Estimated by a model fitted to DFT

## HfO2 (Pca21), Br on O's site next to Sr on Hf's site
estimated HSE06 results
remark: shallow levels aren't counted
E(4+/3+) - E_VBM: 0.35 eV